amorphous ZrO2/Ta3Cu interface | ML-DFT (r2SCAN) (remark: a learned potential made the glass) | unrelaxed W_ad: 3.17 J m⁻²
amorphous niobium tungsten oxide (Nb0.9W0.1O2.55) | ML-DFT (r2SCAN) (remark: a learned potential made the glass) | low-frequency dielectric constant: 21.9
InBN2 (Pna21) | ML-r²SCAN+rVV10 | elastic shear modulus: 118 GPa
amorphous S-In-Si-Ge (20 at.% In, 12 at.% Si and 7 at.% Ge, balance S) | ML-r²SCAN+rVV10 (remark: a learned potential made the glass) | mass density: 3.37 g/cm³
Ba-Au compound Ba3Au5 (P4/mbm) | ML-DFT (r2SCAN) | enthalpy of formation: -0.77 eV per atom
Cu3Au (111)–1L-MoSe2 interface | ML-r²SCAN+rVV10 with HSE06 band edges (remark: this method failed a lab check) | n-SBH: 0.63 eV
cobalt gallium tantalum sulfide CoGaTaS5 (P1), Zn incorporated on the Ta sublattice | ML-DD-RSH-CAM (remark: further charges may be stable) | (+/0) charge transition level above the VBM: 0.52 eV
amorphous Ta91Lu9 oxynitride with 15% N | ML-r²SCAN+rVV10 (remark: a learned potential made the glass) | mass density: 8.20 g/cm³
ordered CsCd0.5Zn0.5Cl3 (Fm-3m) | ML-r²SCAN+rVV10 | electron effective mass: 0.30 m₀
lithium magnesium tin selenide Li2MgSn2Se4 (R-3m) | ML-DFT (r2SCAN) | predicted energy gap: 1.07 eV
calcium nickel germanide CaNiGe2 (Cmcm) | ML-DFT (r2SCAN) | enthalpy of formation: -0.56 eV per atom
ZnIn4As4Te(010) slab (Cc) | ML-r²SCAN+rVV10 | surface energy σ: 0.63 J m⁻²
CuPS3(101) slab (P42/mnm) | ML-r²SCAN+rVV10 | ionization potential (IP): 5.48 eV
amorphous aluminum tantalum yttrium oxide (Al0.36Ta0.35Y0.29O1.85) | an ML model of a learned potential | mass density: 5.71 g/cm³
ZrIr3/Ge (100) metal-semiconductor junction | ML-DFT (r2SCAN) | areal energy density of the interface: 0.59 J m⁻²
potassium zinc fluoride KZn2F5 (I4/mmm) | ML-r²SCAN+rVV10 | effective mass (holes): 2.14 m₀
C2H4N4 (Cc), (010) surface | ML-r²SCAN+rVV10 | ionization potential (IP): 6.92 eV
Si0.875Ge0.0625Sn0.0625/Si0.75Ge0.25 on GaAs(110) | ML-HSE06+SOC (remark: this method failed a lab check) | conduction band offset of Si0.75Ge0.25 with respect to Si0.875Ge0.0625Sn0.0625: 0.03 eV
CaBi2SnO6 (R3), Fe on Bi's site, in the growth that favours it most | ML-r²SCAN with HSE06 band edges (remark: further charges may be stable) | formation energy (E_F = E_g/2): 1.21 eV
MgZn2P3 (Pbca), temperature: 300 | ML-DFT (r2SCAN) | isotopically pure average lattice thermal conductivity at room temperature (r2SCAN, BTE): 3.4 W/m-K
KTaO3/SrSnO3 interface, pseudomorphic on LaYO3(001) | an ML model of a dielectric-dependent hybrid+SOC (remark: this method failed a lab check) | valence band offset of KTaO3 with respect to SrSnO3: 0.57 eV
Mg-Zn-Pd-Au compound Mg10Zn6PdAu3 (Amm2) | ML-DFT (r2SCAN) | B_0: 70 GPa
C8H7CuIN3(10-1) slab (P-1), from the bulk band edges | ML-hybrid DFT (HSE06) | ionization potential (IP): 5.13 eV
manganese metavanadate(010) slab (C2/m), from the bulk band edges | ML-hybrid DFT (HSE06) | ionization potential (IP): 6.62 eV